tetragonal CuGaSe<sub>2</sub>(110) on top of trigonal Si<sub>3</sub>N<sub>4</sub>(10-10) by ML-r2SCAN+rVV10 => interfacial dipole -0.11 eV
P63mc CdSe(11-20) on Pbca HfO2(010) by ML-r2SCAN+rVV10 => interfacial dipole -0.21 eV
hexagonal CdSe(11-20) on top of tetragonal NiSi<sub>3</sub>P<sub>4</sub>(100) by ML-r2SCAN+rVV10 => interfacial dipole -0.27 eV
hexagonal NbSi<sub>2</sub>(10-10) on top of hexagonal WS<sub>2</sub>(0001) by ML-r2SCAN+rVV10 => interfacial dipole -0.80 eV
trigonal SrMg<sub>2</sub>N<sub>2</sub>(0001) on top of cubic CdTe(110) by ML-r2SCAN+rVV10 => interfacial dipole -1.38 eV
Fm-3m MgSe(100) on P63mc PbI2(0001) [4H polytype] by ML-r2SCAN+rVV10 => interfacial dipole 0.20 eV
trigonal Pr<sub>2</sub>O<sub>2</sub>Se(0001) on top of cubic Si(111) by ML-r2SCAN+rVV10 => interfacial dipole -1.93 eV
cubic TiN(100) on top of tetragonal Cu<sub>2</sub>HgSiTe<sub>4</sub>(001) by ML-r2SCAN+rVV10 => interfacial dipole -1.20 eV
pyroxene-type BiGaO<sub>3</sub>(001) on top of tetragonal Sr<sub>3</sub>Ti<sub>2</sub>O<sub>7</sub>(001) by ML-r2SCAN+rVV10 => interfacial dipole 2.21 eV
monoclinic Bi<sub>2</sub>Se<sub>3</sub>O<sub>10</sub>(100) on top of cubic ZnGa<sub>2</sub>O<sub>4</sub>(100) by ML-r2SCAN+rVV10 => interfacial dipole 0.12 eV
hexagonal Cd(0001) on top of cubic ZnGa<sub>2</sub>O<sub>4</sub>(100) by ML-r2SCAN+rVV10 => interfacial dipole -1.33 eV
trigonal La<sub>2</sub>O<sub>3</sub>(0001) on top of pyroxene-type BiGaO<sub>3</sub>(010) by ML-r2SCAN+rVV10 => interfacial dipole 0.42 eV
cubic BaTe(100) on top of cubic ScN(100) by ML-r2SCAN+rVV10 => interfacial dipole -0.18 eV
trigonal BeF<sub>2</sub>(10-11) on top of rhombohedral RhF<sub>3</sub>(01-12) by ML-r2SCAN+rVV10 => interfacial dipole 0.06 eV
cubic K<sub>2</sub>Pt(110) on top of hexagonal ZnO(11-20), lattice match 2 by ML-r2SCAN+rVV10 => interfacial dipole -2.23 eV
orthorhombic Y<sub>3</sub>TaO<sub>7</sub>(100) on top of cubic Mg<sub>3</sub>NF<sub>3</sub>(100), lattice match 2 by ML-r2SCAN+rVV10 => interfacial dipole -1.03 eV
SiO<sub>2</sub>(001) [P4<sub>1</sub>2<sub>1</sub>2] on top of anosovite-type Ta<sub>3</sub>N<sub>5</sub>(023) by ML-r2SCAN+rVV10 => interfacial dipole 2.20 eV
tetragonal MoSi<sub>2</sub>(101) on top of B1 MgO(100) by ML-r2SCAN+rVV10 => interfacial dipole 1.88 eV
matlockite-type CaHBr(001) on top of α-CaF<sub>2</sub>(110), lattice match 2 by ML-r2SCAN+rVV10 => interfacial dipole 0.09 eV
P63/mmc BN(0001) on P42/nmc ZrO2(100), fit 2 by ML-r2SCAN+rVV10 => interfacial dipole -0.47 eV
P-3m1 Sb2Te(0001) on P63/mmc MoTe2(0001), fit 2 by ML-r2SCAN+rVV10 => interfacial dipole -0.01 eV
hexagonal Ru(0001) on top of cubic GeTe(100), lattice match 2 by ML-r2SCAN+rVV10 => interfacial dipole 0.81 eV
monoclinic Cu<sub>2</sub>SiSe<sub>3</sub>(010) on top of orthorhombic perovskite YScO<sub>3</sub>(001) by ML-r2SCAN+rVV10 => interfacial dipole 1.64 eV
cubic K2PtCl6(110)/orthorhombic RuAs2(010) junction by ML-r2SCAN+rVV10 => interfacial dipole 0.43 eV
monoclinic MoTe<sub>2</sub>(001) on top of cubic antiperovskite Sr<sub>3</sub>BiN(110) by ML-r2SCAN+rVV10 => interfacial dipole 2.80 eV
hexagonal Be(0001) on top of cubic RbHgF<sub>3</sub>(110) by ML-r2SCAN+rVV10 => interfacial dipole 0.12 eV
cubic LiBr(100) on top of rhombohedral Bi<sub>2</sub>Se<sub>3</sub>(0001) by ML-r2SCAN+rVV10 => interfacial dipole 0.03 eV
I4/mcm CuAl2(211) on Cm AlGa3N4(010) [wurtzite (11-20)] by ML-r2SCAN+rVV10 => interfacial dipole 0.26 eV
CaCu5-type YCo<sub>5</sub>(0001) on top of rhombohedral Ga<sub>2</sub>O<sub>3</sub>(0001) by ML-r2SCAN+rVV10 => interfacial dipole -0.07 eV
cubic HfW<sub>2</sub>(100) on top of orthorhombic InGaN<sub>2</sub>(100) [wurtzite (11-20)] by ML-r2SCAN+rVV10 => interfacial dipole -0.08 eV
Fd-3m YNi2(111) on Fm-3m BaTe(100) by ML-r2SCAN+rVV10 => interfacial dipole 0.97 eV
hexagonal C(0001) on top of trigonal La<sub>2</sub>O<sub>2</sub>S(0001) by ML-r2SCAN+rVV10 => interfacial dipole -0.16 eV